Na3TcN3 (No. 14)
functional: ML-r2SCANh
static dielectric constant κ: 9.0

RhWSn2(221) surface (No. 67)
functional: ML-r2SCAN+rVV10
surface energy per unit area: 1.42 J/m2

LiCl(100)/As2Te3(001) stack
functional: ML-r2SCAN+rVV10
remark: this method failed a lab check
interface separation energy: 0.19 J/m2

LaReO4(CO3) (P21/c)
functional: ML-DFT (r2SCAN)
modulus of rigidity (G): 20.8 GPa

monolayer WSe2 on Ni(111)
functional: ML-r2SCAN+rVV10 with HSE06 band edges
remark: this method failed a lab check
n-type Schottky barrier height: 0.83 eV

Ge7SiH32 (I-43m)
functional: ML-optB86b-vdW
estimated energy band gap: 5.25 eV

B0.37Ca0.34Si0.29O1.48 glass
functional: ML-DFT (r2SCAN)
remark: a learned potential made the glass
total dielectric constant (electronic + ionic): 7.13

Rb2CaNp3O12 (No. 12)
functional: ML-DFT (r2SCAN)
E_form: -2.80 eV atom⁻¹